Task: estimate the ML-r²SCAN+rVV10 result for Pbca ZnSb(010) on P-3m1 CaZn2As2(10-11) (remark: this method failed a lab check).
Answer: work of separation 0.49 J/m²